These calculated values have been blurred a little, so none is exact.

The short answer is that the approximate r2SCAN+rVV10 with HSE06 band edges electron injection barrier for monolayer PtSe2 on Ag(100) (remark: this method failed a lab check: a barrier's change between two contacts, against spectra) is 0.58 eV.
In the approximate DFT (r2SCAN) description of crystalline HfWN2 on an a-ZrO2 substrate, with 4.5 interfacial O atoms per nm² (remark: a learned potential made the glass), the work of separation W_sep without relaxation is 4.55 J m⁻².
For Sc replacing Ga or In at the interface of In0.25Ga0.75As grown on GaAs(001) (1.56 x 10^14 cm^-2), the shift of the VBO and CBO (In0.25Ga0.75As − GaAs) at the approximate hybrid DFT (HSE06) level of theory is about 0.0 eV.
If you need the energy of vacancy formation for Ge migration by the vacancy mechanism in Ir (Fm-3m, fcc, on Ir's site, paired with a vacancy of Ir), approximate DFT (r2SCAN) gives about 1.82 eV.
With approximate r2SCAN+rVV10 with HSE06 band edges, the Ev(bottom layer) - Ev(top layer) for the 2D heterostructure GaGeTe/ZrNCl (remark: this method failed a lab check: barrier for holes) is about -2.0 eV.
If approximate hybrid DFT (HSE06) is used for F on O's site next to W on Hf's site in HfZrO4 (Pc, an ordered alloy), the resulting E_bind (neutral pair from neutral constituents, positive = bound) is 0.9 eV.
The short answer is that the approximate hybrid DFT (HSE06) E_bind (Al_Hf¹⁻ + Ta_Hf¹⁺ ⇌ (Al_Hf-Ta_Hf)⁰, positive = bound) for the (Ta_Hf + Al_Hf) complex in HfO2 (Pca21, no. 29) is about 0.70 eV.
